InSiPS (space group Pmn21), indium monovacancy / ML-DD-RSH-CAM (remark: further charges may be stable) / ε(0/1-) − Ev: 0.20 eV
RbGaTe2 (space group C2/c) / ML-HSE06 / E_form: -0.83 eV/atom